Machine-learning estimates, not calculations

Crystal  Functional  Remark  Work of separation [J m⁻²]
orthorhombic V<sub>3</sub>B<sub>4</sub>(110)/tetragonal BaTiO<sub>3</sub>(100)  ML-estimated r2SCAN+rVV10  this method failed a lab check: work of separation  2.25
fcc Pt(111)/orthorhombic LiC(101)  ML-estimated r2SCAN+rVV10  this method failed a lab check: work of separation  1.85
marcasite-type CuSe<sub>2</sub>(010)/tetragonal NbAs(001)  ML-estimated r2SCAN+rVV10  -  2.73
orthorhombic Cu<sub>3</sub>Ge(100)/tetragonal NbPd<sub>3</sub>(101)  ML-estimated r2SCAN+rVV10  -  3.42
Na(110) deposited on Ta<sub>2</sub>C(01−11)  ML-estimated r2SCAN+rVV10  this method has passed no lab check, and failed one on pairs that react  1.28
cubic Si(110)/cubic Mg<sub>2</sub>Sn(110)  ML-estimated r2SCAN+rVV10  -  1.52
TiO<sub>2</sub>(100) [P4<sub>2</sub>/mnm]/monoclinic ZrSe<sub>3</sub>(001)  ML-estimated r2SCAN+rVV10  -  0.23
cubic NdSe(100)/hexagonal PtSn(10-10)  ML-estimated r2SCAN+rVV10  -  1.5
Cmcm CrB(021) on P63/mmc Co(10-10)  ML-estimated r2SCAN+rVV10  -  5.89
orthorhombic ZrPtGe(101)/hexagonal MoSe<sub>2</sub>(0001)  ML-estimated r2SCAN+rVV10  this method failed a lab check: work of separation  0.67
tetragonal TiAlN<sub>2</sub>(001) [rock salt (100)]/hcp Er(10-11)  ML-estimated r2SCAN+rVV10  -  2.71
tetragonal TiAl(001)/β-W(100)  ML-estimated r2SCAN+rVV10  -  5.4
orthorhombic ZrSi(010)/trigonal CaSb<sub>2</sub>O<sub>6</sub>(10-12)  ML-estimated r2SCAN+rVV10  this method failed a lab check: work of separation  1.65
hexagonal Zn(10-10)/orthorhombic BaI<sub>2</sub>(101)  ML-estimated r2SCAN+rVV10  this method failed a lab check: work of separation  0.27
RuAl(110) on Ni2Si(101) (Co2Si structure)  ML-estimated r2SCAN+rVV10  this method has passed no lab check, and failed one on pairs that react  4.16
tetragonal TiH<sub>2</sub>(112)/cubic NaBr(100)  ML-estimated r2SCAN+rVV10  this method failed a lab check: work of separation  0.46
α-Bi<sub>2</sub>Ti<sub>4</sub>O<sub>11</sub>(201)/rhombohedral MgAl<sub>2</sub>Se<sub>4</sub>(0001)  ML-estimated r2SCAN+rVV10  -  0.26
cubic TiCoSb(110)/tetragonal PbTiO<sub>3</sub>(100)  ML-estimated r2SCAN+rVV10  -  1.73
cubic TaN(100)/trigonal MgI<sub>2</sub>(01-11)  ML-estimated r2SCAN+rVV10  this method failed a lab check: work of separation  0.57
R-3m Sb(0001) on P-3m1 CaZn2As2(0001)  ML-estimated r2SCAN+rVV10  this method failed a lab check: work of separation  0.65
orthorhombic Ni<sub>3</sub>B(011)/cubic K<sub>2</sub>Pt(110)  ML-estimated r2SCAN+rVV10  this method failed a lab check: work of separation  1.96
orthorhombic RuSb<sub>2</sub>(010)/rhombohedral KLuS<sub>2</sub>(10-11)  ML-estimated r2SCAN+rVV10  -  0.52
fcc Al(111)/cubic ZrC(100)  ML-estimated r2SCAN+rVV10  -  2.2
bcc V(110)/trigonal SiO<sub>2</sub>(10-11)  ML-estimated r2SCAN+rVV10  this method failed a lab check: work of separation  3.23
tetragonal MoSi<sub>2</sub>(001)/cubic Ca(110)  ML-estimated r2SCAN+rVV10  -  2.49
hexagonal WSe<sub>2</sub>(0001)/rhombohedral InSe(0001)  ML-estimated r2SCAN+rVV10  -  0.26
orthorhombic OsP<sub>2</sub>(010)/tetragonal MgSiAs<sub>2</sub>(100)  ML-estimated r2SCAN+rVV10  -  1.77
P63/mmc Tm(10-11) on Pm-3m ZrRu(100)  ML-estimated r2SCAN+rVV10  -  4.17
rhombohedral Zr<sub>3</sub>O(11-23)/body-centered tetragonal In(101)  ML-estimated r2SCAN+rVV10  -  2.65
pyrochlore La<sub>2</sub>Zr<sub>2</sub>O<sub>7</sub>(110)/rhombohedral Bi<sub>2</sub>Se<sub>3</sub>(0001)  ML-estimated r2SCAN+rVV10  -  0.27
Fm-3m PaAs(100) on I4/m Nb5Te4(100)  ML-estimated r2SCAN+rVV10  -  0.4
trigonal Ni<sub>2</sub>In<sub>3</sub>(10-10)/β′-NbRu(101)  ML-estimated r2SCAN+rVV10  -  3.5